Learned estimates of DFT results for known or invented materials

crystal  symmetry  theory  E_form [eV/atom]
Ca2Au3Al4Sn  P-4m2  ML-r2SCAN meta-GGA  -0.6